Neural-network predictions for real and hypothetical materials (not simulated directly).

When a neutral missing Ir atom in AgIr2 in Immm, #71 (μ_Ir at the Ir-rich limit) is calculated with ML-r²SCAN, the formation energy E_f is 1.14 eV. We ran ML-r²SCAN on an amorphous SiO2/HfO2 stack with an oxide layer whose cations are 75% silver and 25% mercury (remark: a learned potential made the glass; this method failed a lab check; the HfO2 is largely crystalline) and found that its shift in threshold voltage is -0.882 V. We ran ML-r²SCAN on a-Si34B42H24 (density 2.081 g/cm³) (remark: a learned potential made the glass) and found that its εs is 14.9. We ran ML-r²SCAN+rVV10 on TiN(001) on a ReO3(110) (rhenium trioxide structure) substrate (remark: this method failed a lab check) and found that its interface separation energy is 1.77 J/m^2. When TiAl2 on top of InGaAs2(110) is calculated with ML-r²SCAN with HSE06 band edges (remark: this method failed a lab check), the φBn is -0.21 eV. We ran ML-HSE06 + SOC on the junction between Zn0.3125Hg0.6875Te and Cd0.9375Zn0.0625Te, pseudomorphic on CdTe(110) (remark: this method failed a lab check) and found that its CBM of Zn0.0625Cd0.9375Te relative to Hg0.6875Zn0.3125Te is 0.80 eV. When ZrSiSe/ML HfS2 is calculated with ML-r²SCAN+rVV10, the rigid work of separation is 0.25 J/m^2. We ran ML-r²SCAN+rVV10 with HSE06 band edges on hexagonal ScB2(11-20) deposited on rhombohedral NaScO2(10-14) (remark: this method failed a lab check) and found that its φBn is 1.73 eV.